These calculated values have been blurred a little, so none is exact

At the approximate r2SCAN level, In in interstitial configuration in charge state +1 in rhombohedral YOF shows an activation energy for migration (within the (0 0 1) plane) of 1.35 eV.

According to approximate HSE06, scandium migration by the vacancy mechanism in HfO2 (space group Pca21) (polar orthorhombic, on Hf's site, paired with a vacancy of Hf, charge -5) (remark: The guest and the vacancy have formal charges of one sign, so they may repel, and be kept together only by the definition; The r2SCAN search in 96 sites also met a path whose top is at only about 2.2 eV) has a migration enthalpy (along [0 0 1]) of 2.96 eV.

At the approximate r2SCAN level, interstitial Ni with charge 0 in SiC (4H) shows a migration enthalpy (within the (0 0 1) plane) of 1.7 eV.

According to approximate HSE06, Zn migration by the interstitial mechanism in GeO2 (space group P3121) (α-quartz, charge +2) has a migration energy (along [0 0 1]) of 0.15 eV.

At the approximate HSE06 level, Cu on interstitial sites carrying total charge 0 in orthorhombic Si2N2O (unpaired electrons: 1) shows a migration enthalpy (along [0 0 1]) of 0.23 eV.

According to approximate r2SCAN, vacancy-assisted Ti on Ta sites (with V_Ta) in TaN (WC-type) has a rate-limiting migration barrier (within the (0 0 1) plane) of 3.73 eV.

At the approximate r2SCAN level, He(i)(0) in BN (hexagonal) shows a hopping barrier for long-range diffusion (within the (0 0 1) plane) of 0.47 eV.

At the approximate r2SCAN level, the interstitial Ru atom, q = +1 in HfSiO4 (zircon-type, unpaired electrons: 1) (remark: If the spin changes on the way, to 3 unpaired electrons, the barrier in r2SCAN could be as low as 1.05 eV; If the spin changes on the way, to 3 unpaired electrons, the barrier in HSE06 could be as low as 1.08 eV) shows a long-range migration barrier (along [0 0 1]) of 1.43 eV.